Calculated results with some random noise added

We ran approximate HSE06 on a Sc_Hf substitution next to a F_i interstitial in monoclinic HfO2 (remark: the host may rearrange around Sc_Hf–F_i(-1); Sc_Hf–F_i can rearrange into a lower defect) and found that its transition level above valence band (-1/-2) is 2.02 eV.